Within ML-r²SCAN, VCu5H2 [Cmmm] is found to have a bulk modulus B$_{0}$ of 150 GPa. Within ML-r²SCAN, CsLiO(001) surface [Pnma] is found to have a VBM depth below vacuum of 1.91 eV. Sr$_{2}$Zr$_{3}$O$_{8}$ [C2/m] was studied in ML-r²SCAN (remark: without LO-TO splitting), where its top zone-centre optical mode equals 651 cm⁻¹. Within ML-HSE06 with spin–orbit coupling, the GaAs$_{1-x}$P$_{x}$ (x = 0.8125)/In$_{x}$Ga$_{1-x}$P (x = 0.125) interface, coherently strained to (001)-oriented In$_{0.625}$Ga$_{0.375}$P (remark: this method failed a lab check) is found to have a barrier height for holes going from GaAs$_{0.1875}$P$_{0.8125}$ to In$_{0.125}$Ga$_{0.875}$P of 0.10 eV. Y$_{4}$Ti$_{3}$O$_{12}$ [P$\bar{1}$] (temperature: 300) was studied in ML-r²SCAN, where its average LTC at 300 K excluding isotope scattering, from r2SCAN Boltzmann transport calculations equals 4.6 W/m·K. Within ML-r²SCAN, a neutral missing Bi atom in Bi$_{12}$TiO$_{20}$ [I23] (bismuth-rich environment) is found to have a defect formation enthalpy ΔH$_{f}$ of 5.49 eV. a-As$_{14}$Sb$_{38}$Te$_{48}$ (at.%) was studied in an ML model of a learned potential, where its density equals 5.94 g cm⁻³. bilayer LaCuP2Se6 was studied in ML-r2SCAN+rVV10 (remark: this method failed a lab check), where its W$_{sep}$ equals 0.265 J/m2. Within ML-HSE06, interstitial O in La$_{2}$CoPtO$_{6}$ [R$\bar{3}$] (remark: further charges may be stable) is found to have a (-1/0) level relative to the valence band maximum of 1.48 eV. Rb2Ce2NpS6 [C2/m] was studied in ML-HSE06, where its estimated band gap E$_{g}$ equals 2.16 eV. Within ML-r²SCAN, NaCa$_{2}$CuS$_{3}$ [R3m] is found to have a high-frequency dielectric constant ε$_{∞}$ (r2SCAN) of 5.11. Sr3MoO6 [P21/c] was studied in ML-r²SCAN, where its static dielectric constant κ equals 25.7.